Estimates from a network trained on simulations for known or invented materials (not calculations).

Formula & Space group & Theory & Remark & Estimated least direct gap [eV] \\
\hline
Sr$_{3}$CaTa$_{2}$O$_{9}$ & P$\bar{3}$m1, no. 164 & ML-HSE06 & - & 5.05 \\
Na$_{2}$Ba$_{6}$Cr$_{2}$Hf$_{2}$O$_{17}$ & P6$_{3}$/mmc, no. 194 & ML-r2SCAN & - & 1.11 \\
SnS$_{2}$O$_{6}$ & R3, no. 146 & ML-HSE06 & - & 4.47 \\
Cs₂CuAgH₄ & #36 & ML-r2SCAN & - & 2.17 \\
C$_{2}$H$_{4}$K$_{2}$Se$_{2}$O$_{5}$ & P2$_{1}$/c, no. 14 & ML-HSE06 & - & 4.82 \\
Ba$_{3}$SrSb$_{2}$O$_{9}$ & P$\bar{1}$, no. 2 & ML-GW (G₀W₀@r2SCAN) & - & 5.97 \\
Cs2H2Se & C2/c & ML-r2SCAN+rVV10 & - & 3.43 \\
V$_{7}$PO$_{20}$ & P1, no. 1 & ML-r2SCAN & - & 1.67 \\
K$_{3}$TlSb$_{2}$ & Ibam, no. 72 & ML-r2SCAN+rVV10 & - & 0.67 \\
Sm$_{2}$(TeO$_{3}$)$_{3}$ & P$\bar{1}$, no. 2 & ML-HSE06 & 4f levels left out & 4.62 \\
Tl$_{3}$TcF$_{7}$ & Cm, no. 8 & ML-r2SCAN & - & 2.49 \\
NdLuIn$_{2}$O$_{6}$ & Pmc2$_{1}$, no. 26 & ML-r2SCAN & 4f levels left out & 3.08 \\